These calculated values have been blurred a little, so none is exact

At the approximate r2SCAN level, mobile interstitial P carrying total charge -1 in La2O3 in P-3m1 (hexagonal) shows a rate-limiting migration barrier (within the (0 0 1) plane) of 1.21 eV.

According to approximate HSE06, diffusing Mg interstitials in the +2 charge state in ZnS (zinc-blende) has an activation energy for migration (in all three dimensions) of 0.63 eV.

At the approximate r2SCAN level, vacancy-mediated C_N (V_N partner) [0] in wurtzite AlN shows a migration barrier (within the (0 0 1) plane) of 5.04 eV.

At the approximate r²SCAN level, vanadium migration by the vacancy mechanism in Au in Fm-3m (fcc, on Au's site, paired with a vacancy of Au) shows an E_mig for 3D diffusion of 0.62 eV.

According to approximate r2SCAN, interstitial C in charge state +2 in ZnSe in F-43m (zinc-blende) has a migration barrier (in all three dimensions) of 0.73 eV.

At the approximate r2SCAN level, Ga(W) diffusing via V(W) in bcc W shows a kinetic barrier to long-range diffusion (in all three dimensions) of 2.25 eV.

At the approximate r2SCAN level, Co migration by the interstitial mechanism in LiTaO3 in R3c (rhombohedral, charge +1, unpaired electrons: 2) shows a migration barrier (within the (0 0 1) plane) of 1.23 eV.

At the approximate HSE06 level, the +5 state of the Sb interstitial in rutile TiO2 (remark: r2SCAN's barrier changed by -0.58 eV from the smaller supercell to the larger, so it may not be converged in the cell's size) shows a hopping barrier for long-range diffusion (within the (0 0 1) plane) of 1.18 eV.

At the approximate HSE06 level, interstitially diffusing Mg with charge +2 in zinc-blende CdTe shows a long-range migration barrier (in all three dimensions) of 0.25 eV.

According to approximate r2SCAN, diffusing Ni interstitials in charge state 0 in WS2 in P63/mmc (bulk 2H) has a migration barrier (within the (0 0 1) plane) of 1.16 eV.

According to approximate r2SCAN, migration of interstitial Sn in BAs in F-43m (zinc-blende, charge +2) (remark: r2SCAN's barrier changed by +1.13 eV from the smaller supercell to the larger, so it may not be converged in the cell's size; In r2SCAN the search met a form with two or more host atoms on other elements' sites, 2.9 eV under the path's top) has a migration barrier (in all three dimensions) of 3.21 eV.

At the approximate r2SCAN level, Ni in interstitial configuration with charge +2 in Al2O3 in C2/m (θ-phase, unpaired electrons: 2) shows a diffusion barrier (along [0 1 0]) of 0.22 eV.

At the approximate HSE06 level, the Ag interstitial carrying total charge +1 in In0.5Ga0.5As, with In and Ga in alternate (001) planes (the real alloy is mostly random) shows a migration barrier (in all three dimensions) of 0.23 eV.

According to approximate HSE06, F atom at an interstitial site in charge state -1 in AlAs (zinc-blende) has an activation energy for migration (in all three dimensions) of 1.54 eV.

At the approximate HSE06 level, Fe atom at an interstitial site in charge state 0 in bulk hexagonal BN (unpaired electrons: 2) shows a long-range migration barrier (within the (0 0 1) plane) of 0.76 eV.

At the approximate r2SCAN level, gold migration by the vacancy mechanism in NiSi2 in Fm-3m (fluorite-type, on Ni's site, paired with a vacancy of Ni) (remark: In r2SCAN the search met a form with two or more host atoms on other elements' sites, 3.1 eV under the path's top) shows a migration barrier (in all three dimensions) of 3.42 eV.